# Estimates from a network trained on simulations for possibly hypothetical materials

Cd4(OH)S3Cl [P21/m] was studied in ML-HSE06+D3, where its density equals 4.9 g/cm³. Within ML-r2SCAN, Li2Ca2Al(PO4)3 [P1] is found to have a density of 2.9 g/cm³.